Estimates for ideal, clean interfaces

ML-estimated r2SCAN+rVV10 gives K2Te(111) (Fm-3m) deposited on Ba3SiO5(110) (I4/mcm) an ideal work of separation of 0.72 J/m2.
ML-estimated r2SCAN+rVV10 predicts that Co(111) (Fm-3m) deposited on Ag(100) (Fm-3m) has an ideal work of separation of 2.76 J/m2.